Mn(NO3)(O2) (P1, triclinic) was studied in ML-r2SCAN+U+rVV10, where its volume scaling exponent of the magnetic moment equals 0.1.